cubic KScTe2 (space group Fd-3m), magnesium at the tellurium position (Mg_Te) by ML-r2SCAN+rVV10 with HSE06 band edges (remark: further charges may be stable) -> (0/-1) acceptor level above the valence band 1.3 eV
zinc-blende OZn, carbon at the oxygen position (C_O) by ML-HSE (remark: further charges may be stable) -> (0/-1) acceptor level above the valence band 2.2 eV
tetragonal BaMg2O8V2 (space group I41/acd), barium-on-vanadium antisite defect (Ba_V) by ML-HSE (remark: further charges may be stable) -> (0/-1) acceptor level above the valence band 2.4 eV
orthorhombic Al2CoS9Zn5 (space group C2221), nitrogen at the sulfur position (N_S) by ML-HSE (remark: further charges may be stable) -> (0/-1) acceptor level above the valence band 0.6 eV
Cu4FeIn3Te8 (space group P-4), Mg on In's site by ML-r2SCAN with HSE06 band edges (remark: further charges may be stable) -> (0/-1) acceptor level above the valence band 0.0 eV
monoclinic As4O8 (space group C2/c), missing arsenic atom (v_As) by ML-r2SCAN with HSE06 band edges (remark: further charges may be stable) -> (0/-1) acceptor level above the valence band 2.0 eV
trigonal GaO4P (space group P3121), zinc at the gallium position (Zn_Ga) by ML-HSE (remark: further charges may be stable) -> (0/-1) acceptor level above the valence band 1.2 eV
orthorhombic O5Si2Sr (space group Pbam), lanthanum at the strontium position (La_Sr) by ML-HSE (remark: further charges may be stable) -> (0/-1) acceptor level above the valence band 6.5 eV
monoclinic As4Ga6Li2Se14W3 (space group P21/c), missing gallium atom (v_Ga) by ML-r2SCAN+rVV10 with HSE06 band edges (remark: further charges may be stable) -> (0/-1) acceptor level above the valence band 0.5 eV
Ca3O12Te2Zn3 garnet, lithium at the calcium position (Li_Ca) by ML-DD-RSH-CAM (remark: further charges may be stable) -> (0/-1) acceptor level above the valence band 2.2 eV
monoclinic InP3Sc2 (space group Cc), phosphorus-on-indium antisite defect (P_In) by ML-DD-RSH-CAM (remark: further charges may be stable) -> (0/-1) acceptor level above the valence band 1.6 eV